Within ML-r²SCAN, FeCoAs(210) surface (space group Pnma) is found to have an adsorption energy of OOH by r2SCAN of 3.11 eV.